Within ML-HSE06, Ge₂₈Sb₅Se₄₅Te₂₂ glass (remark: a learned potential made the glass) is found to have an estimated band gap excluding tail states of 1.75 eV.
Within ML-r2SCAN, amorphous Si88La6Ti6 oxide (remark: a learned potential made the glass) is found to have an estimated energy gap including band tails of 3.92 eV.
amorphous Si87Mg13 oxide was studied in ML-r2SCAN (remark: a learned potential made the glass), where its estimated energy gap including band tails equals 4.72 eV.
Within ML-r2SCAN, Si₀.₆₇Ta₀.₂₄Y₀.₀₉OxNy glass (N/(N+O) = 0.06) (remark: a learned potential made the glass) is found to have an estimated energy gap including band tails of 3.40 eV.
Ge₂₃Se₄₄Te₃₃ glass was studied in ML-r2SCAN+D3 (remark: a learned potential made the glass), where its estimated band gap excluding tail states equals 1.30 eV.
GeO₂-MgO-Al₂O₃ glass (45.6 mol% MgO and 3.6 mol% Al₂O₃, balance GeO₂) was studied in ML-HSE06 (remark: a learned potential made the glass), where its estimated energy gap including band tails equals 4.59 eV.
Within ML-HSE06, Si₀.₇La₀.₁₇Sc₀.₁₃OxNy glass (N/(N+O) = 0.27) (remark: a learned potential made the glass) is found to have an estimated energy gap including band tails of 4.49 eV.
Within ML-HSE06, Si₀.₄₁La₀.₄Al₀.₁₉OxNy glass (N/(N+O) = 0.21) (remark: a learned potential made the glass) is found to have an estimated energy gap including band tails of 4.37 eV.
Within ML-HSE06, As₆₄Ga₉S₂₂Te₅ glass (remark: a learned potential made the glass) is found to have an estimated band gap excluding tail states of 1.76 eV.
Within ML-HSE06, amorphous Si68Ti22Mg10 oxynitride with 6% N (remark: a learned potential made the glass) is found to have an estimated energy gap including band tails of 3.87 eV.
Sc₂O₃-SrO-SiO₂ glass (31.6 mol% Sc₂O₃ and 19.7 mol% SiO₂, balance SrO) was studied in ML-r2SCAN (remark: a learned potential made the glass), where its estimated energy gap including band tails equals 3.97 eV.
Al₁₃Se₆₆Te₂₁ glass was studied in ML-HSE06 (remark: a learned potential made the glass), where its estimated band gap excluding tail states equals 1.64 eV.
As₂₃Sb₆₁Si₁₆ glass was studied in ML-r2SCAN+D3 (remark: a learned potential made the glass), where its estimated band gap excluding tail states equals 1.10 eV.
amorphous Ge oxide was studied in ML-HSE06 (remark: a learned potential made the glass), where its estimated energy gap including band tails equals 4.85 eV.
Ge₁₀Se₆Te₈₄ glass was studied in ML-r2SCAN+D3 (remark: a learned potential made the glass), where its estimated band gap excluding tail states equals 0.91 eV.
Within ML-HSE06, S₆Sb₁₈Se₃₃Si₄₃ glass (remark: a learned potential made the glass) is found to have an estimated band gap excluding tail states of 1.88 eV.
amorphous Sb23Ge8Te69 was studied in ML-r2SCAN+D3 (remark: a learned potential made the glass), where its estimated band gap excluding tail states equals 0.90 eV.
amorphous Si22S78 was studied in ML-HSE06 (remark: a learned potential made the glass), where its estimated band gap excluding tail states equals 3.67 eV.
Within ML-r2SCAN, amorphous Si65La35 oxynitride with 32% N (remark: a learned potential made the glass) is found to have an estimated energy gap including band tails of 3.31 eV.
Within ML-r2SCAN+D3, amorphous Ge18Sb13Te69 (remark: a learned potential made the glass) is found to have an estimated band gap excluding tail states of 0.91 eV.
Within ML-HSE06, amorphous Sb37Ga14S37As12 (remark: a learned potential made the glass) is found to have an estimated band gap excluding tail states of 1.67 eV.
amorphous As92Sc8 oxide was studied in ML-r2SCAN (remark: a learned potential made the glass), where its estimated energy gap including band tails equals 3.29 eV.
Within ML-r2SCAN, Si₀.₇₂Al₀.₁₉Ta₀.₀₉OxNy glass (N/(N+O) = 0.05) (remark: a learned potential made the glass) is found to have an estimated energy gap including band tails of 3.54 eV.
amorphous Ge10Si12Se78 was studied in ML-HSE06 (remark: a learned potential made the glass), where its estimated band gap excluding tail states equals 2.47 eV.